Within ML-DD-RSH-CAM, substitutional magnesium on the indium site (Mg_{In}) in InSb [P6₃mc, No. 186] (remark: further charges may be stable) is found to have a charge-state transition level (1-/0) referenced to the VBM of 0.02 eV.